Estimates, from a fitted model

For each compound: ML-estimated band gap E_g [eV]; ML-estimated heat conductivity [W/(m K)]; ML-estimated linear thermal expansion coefficient [ppm/K]
LiGd0.25Dy0.75S2 | 3.27 1.82 15.8
ZrSiTe4 | 0.76 1.18 12.9
Tl3As0.98Sb0.02S3 | 1.79 0.406 23.6
Pnma InSI | 2.61 1.20 19.9
Zn4Mn2CeAs5 | 0.68 2.38 13.5
Ga0.49Sb1.51Te0.3 | 0.47 1.61 12.0
Li1.5In2Cu0.5SiSe6 | 2.08 1.17 11.3
CeTl2Te2S7 | 1.66 0.61 16.7
Nd3Na3P4S16 | 2.94 1.10 17.4
CdKBr3 | 4.05 0.56 30.2
AlCuSeTe | 2.30 2.98 8.4
MgK4Si2Se6 | 2.96 0.74 25.6
I-42m Cu3Sb0.93Sn0.07S4 | 0.87 3.12 9.9
Ge0.67Sn0.33S | 1.39 1.00 13.2
Mo3Dy2O12 | 3.49 2.58 7.5
InCsO2 | 3.49 3.02 13.9
SrTi2O6 | 2.95 2.57 10.0
Lu0.46Yb0.54PO4 | 4.49 5.5 5.9
PdTcRb3O6 | 1.68 1.14 25.9
Li2Mg0.97Zn0.03Ge | 0.86 2.76 23.4
GdH5Pt2O8 | 2.54 3.04 14.1
Fm-3m Na1.98Rb0.02KSb | 1.10 1.33 35.3
Ge0.84Mo0.16Se2O6 | 3.56 3.57 15.1
CeGdO3 | 2.88 2.61 10.6